Properties predicted by machine learning for real and hypothetical materials (not simulated directly)

formula; symmetry; system; method; remark; result
InAl3Ba5Se4S8; P4/nbm; -; ML-HSE06; -; electronic dielectric constant 5.02
sodium indate; R32; (01-12) slab; ML-r²SCAN; -; ionization potential 4.97 eV
Hf3Tl on top of a-Al2O3; -; -; ML-r²SCAN; "a learned potential made the glass; this method failed a lab check"; eWF 3.76 eV
Sn (100)–CuAlO2 (01−12) (delafossite type) interface; -; -; ML-r²SCAN+rVV10 with HSE06 band edges; -; n-type Schottky barrier 1.56 eV